Surrogate-model predictions

compound & space group & system & functional & remark & result \\
\hline
monoclinic ZrO2 & - & Ti_Zr-Cr_i complex & ML-predicted HSE06 & - & binding energy of the complex formed via Ti_Zr(0) + Cr_i(+2) → Ti_Zr–Cr_i(+2) 0.5 eV \\
hafnon, HfSiO4 & - & germanium in place of one hafnium atom next to yttrium substituting for hafnium & ML-HSE06 & - & stabilization energy of the pair in Ge_Hf(0) + Y_Hf(-1) → Ge_Hf–Y_Hf(-1) 0.12 eV \\
InGaZnO4 & P2/m & Ca on Ga's site next to Zn on Ga's site, an ordered alloy & ML-estimated HSE06 & shallow levels aren't counted & energy of the -1/-2 transition above the valence band top 1.22 eV \\
hexagonal GaN & - & Mg_Ga substitutional defect with Y occupying one Ga site as its nearest neighbour & ML-predicted HSE06 & shallow levels aren't counted & transition level above valence band (0/-1) 0.21 eV \\
wurtzite AlN & - & Sn_Al substitution beside O replacing a N atom & ML-predicted HSE06 & - & association energy for O_N(+1) + Sn_Al(+1) → O_N–Sn_Al(+2) -0.88 eV \\
2H-MoS2 & P63/mmc & S monovacancy next to Mg occupying one Mo site & ML-HSE06 & shallow levels aren't counted & transition level above valence band (-1/-2) 0.93 eV \\
hexagonal La2O3 & - & W on La's site next to a vacancy of O & ML-predicted HSE06 & shallow levels aren't counted & energy of the +1/0 transition above the valence band top 4.16 eV \\
Si2N2O & - & C_N bound to a nearest-neighbour N vacancy carrying total charge +2, orthorhombic & estimated r2SCAN & - & activation energy for migration 3.67 eV \\
4H-SiC & P63mc & Fe on the Si site paired with Ti on the Si site & surrogate HSE06 & - & binding energy for Fe_Si(0) + Ti_Si(0) → Fe_Si–Ti_Si(0) 0.23 eV \\
fluorite CaF2 & - & Ta_Ca-Ni_i pair & surrogate HSE06 & - & binding energy of the neutral pair 0.99 eV \\
CdTe & F-43m & Ru migration by the interstitial mechanism, zinc-blende, charge +1 & estimated r2SCAN & - & kinetic barrier to long-range diffusion 0.74 eV \\
HfO2 & P21/c & N_i [-1], monoclinic & ML-HSE06 & - & energy barrier for diffusion (excluding formation) 2.01 eV \\
bixbyite Y2O3 & - & interstitial N adjacent to F substituting for O & ML-HSE06 & - & pair binding energy (F_O(+1) + N_i(+3) → F_O–N_i(+4)) -0.63 eV \\
C & Fd-3m & interstitial Fe atom next to Ge occupying one C site & ML-predicted HSE06 & - & binding energy at E_F = mid-gap 0.05 eV \\
rutile SnO2 & - & Ge_Sn–V_Sn complex with charge -4 & estimated r2SCAN & - & energy barrier for diffusion (excluding formation) 2.41 eV \\
α-quartz SiO2 & - & V_Si vacancy beside an Al_Si substitution & ML-HSE06 & - & complex binding energy with E_F at the valence band's top 2.44 eV \\
θ-Al2O3 & - & Zn_Al-Cl_i complex & ML-predicted HSE06 & - & binding energy for E_F pinned at the conduction band's bottom -0.03 eV \\
cubic ZnSe & - & Al_Zn-Cu_i complex & ML-HSE06 & shallow levels aren't counted & position of the +2/0 level above the VBM 1.81 eV \\
diamond cubic Si & Fd-3m & Cu interstitial beside interstitial Co & ML-estimated HSE06 & - & binding energy associated with Co_i(+1) + Cu_i(+1) → Co_i–Cu_i(+2) -0.18 eV \\
ZnTe & F-43m & diffusing As interstitials, q = +1, zinc-blende & ML-predicted HSE06 & - & migration barrier 0.59 eV \\
InGaAs2 & P-4m2 & vacancy-assisted Si on As sites (with V_As) [0], ordered zinc-blende & ML-HSE06 & - & long-range migration barrier 2.44 eV \\
β-Si3N4 & - & Mn atom occupying a Si site paired with Ti at a Si site & estimated HSE06 & - & charge-conserving binding energy for Mn_Si(-1) + Ti_Si(0) → Mn_Si–Ti_Si(-1) 0.34 eV \\
alpha-quartz GeO2 & P3121 & Be-on-Ge substitution paired with Co at an interstitial site at nearest-neighbour distance & ML-HSE06 & shallow levels aren't counted & ε(+2/+1) above the valence band maximum 0.82 eV \\
anatase TiO2 & I41/amd & 1NN complex of one Re atom in place of a host Ti atom with an interstitial Co atom & ML-estimated HSE06 & - & association energy for Re_Ti(+3) + Co_i(+2) → Re_Ti–Co_i(+5) -0.72 eV \\
2H-WS2 & P63/mmc & complex of substitutional calcium on the tungsten sublattice and titanium at a tungsten site & surrogate HSE06 & shallow levels aren't counted & transition level above valence band (-1/-2) 0.79 eV \\
zircon, ZrSiO4 & - & interstitial Sb atoms in the -1 charge state & ML-estimated r2SCAN & - & diffusion barrier 0.5 eV \\
zinc-blende BAs & - & vacant B site with Zn substituting for B as its nearest neighbour & ML-HSE06 & shallow levels aren't counted & E(-1/-2) − E_VBM 1.07 eV \\
zinc-blende GaP & - & interstitially diffusing Hf in the +4 charge state & ML-predicted HSE06 & - & migration barrier 2.33 eV \\
rock-salt TaC & - & Mn(C) diffusing via V(C) & estimated r2SCAN & - & migration barrier 4.13 eV \\
rhombohedral LaAlO3 & - & interstitial Mn atoms in charge state +2 & estimated r2SCAN & - & migration barrier 1.41 eV \\
zinc-blende GaAs & - & Li_Ga substitutional defect immediately neighbouring interstitial Co & ML-HSE06 & - & association energy for Li_Ga(-2) + Co_i(+1) → Li_Ga–Co_i(-1) 1 eV \\
HfZrO4 & Pc & substitutional B on the Hf sublattice next to Be replacing a Hf atom, an ordered alloy & estimated HSE06 & shallow levels aren't counted & ε(+1/0) referenced to the valence band edge 0.93 eV \\